formula, symmetry, case, method, result
AgDySe₂, #166, -, ML-r2SCAN+rVV10 and r2SCAN, IR intensity summed over all modes 894 km/mol
Cs₂KLuCl₆, #225, -, ML-r²SCAN, "bandgap (r2SCAN, SOC not included) 5.96 eV"
Sc₃Rh₂NiCu₃, #189, -, ML-r²SCAN, absorption cross section per unit volume of a small sphere in water from 400 to 700 nm 14.9 μm²/μm³
NaSm₃F₁₀, #225, at 300 K, ML-r²SCAN, lattice thermal conductivity 2.66 W m-1 K-1
Al3V2O8, P-1, (001) surface, ML-r²SCAN, estimated surface bandgap E_g 0.40 eV
Mn₇Rh₃, #12, -, ML-r²SCAN, density 8.30 g/cc
La₃Ir₂Al₄, #12, -, ML-r²SCAN, absorption cross section per unit volume of a small sphere in water from 700 to 1350 nm 5.39 μm²/μm³
CH₄O₇P₂Pu, #2, -, ML-r2SCAN+rVV10 shifted to the HSE06 gap, limiting efficiency of a 0.5-micrometre-thick solar cell based on the direct absorption spectrum 1.2 %